| Crystal | Space group | Functional | Electron effective mass [mₑ] |
|---|---|---|---|
| Cs1 F1 O2 Se1 | P-1 | ML-DFT-r2SCAN | 3 |
| Ag1 K3 O2 Te2 | Imm2 | ML-r²SCAN+rVV10 | 0.5 |
| K2LiInBr6 | Fm-3m | ML-r²SCAN+rVV10 | 0.4 |
| K1 O9 Ta3 | Pm | ML-DFT-r2SCAN | 1.6 |
| O4 Pd1 Pr2 | P4/ncc | ML-DFT-r2SCAN | 1.2 |
| Ag3 Bi4 Na1 S6 Se2 | R-3m | ML-r²SCAN+rVV10 | 0.25 |
| CaSn2I6 | R-3m | ML-r²SCAN+rVV10 | 0.5 |
| H2 O8 P2 Sr1 Tl2 | Imm2 | ML-DFT-r2SCAN | 0.8 |
| C17H20ClN | P3c1 | ML-r²SCAN+rVV10 | 5 |
| Na3Mg2AuO6 | C2/m | ML-DFT-r2SCAN | 2.6 |
| ordered In1.5Ga0.5Sn0.25Ge0.75Te | I-42d | ML-r²SCAN+rVV10 | 0.05 |
| H10C9SNO2 | P-1 | ML-r²SCAN+rVV10 | 6 |
| H1 I1 K2 Se1 | P21/m | ML-r²SCAN+rVV10 | 0.4 |
| RbMnZrF7 | C2/m | ML-r²SCAN+U | 14 |
| Rb2U3TaO12 | C2/m | ML-r²SCAN+U | 25 |
| Ho1 K3 Rb1 Sm3 Te8 | R-3m | ML-r²SCAN+rVV10 | 0.5 |
| NaAlPo2 | I4/mcm | ML-r²SCAN+rVV10 | 0.24 |
| Li2 O13 W4 | C2/m | ML-DFT-r2SCAN | 0.9 |
| As4 K2 Li1 Na3 Te3 | P1 | ML-r²SCAN+rVV10 | 0.5 |
| Ca3 Mo1 O9 Y2 | Immm | ML-DFT-r2SCAN | 2.6 |
| Ag5 Cl12 Cr5 F18 Mn5 | Pa-3 | ML-r²SCAN+U | 5 |
| C4H16Cl2CuN4O8 | I-42m | ML-r²SCAN+rVV10 | 23 |
| KCeSe4 | P4/nbm | ML-r²SCAN+rVV10 | 1.6 |
| Cd1 F6 K4 | R-3c | ML-DFT-r2SCAN | 0.6 |